# Properties predicted by machine learning for materials that may not exist

Within ML-r2SCAN meta-GGA, tetragonal Ga2Ni4SmSn6Zr3 (No. 129) is found to have a resistivity ρ at 300 K of 37.4 uOhm cm.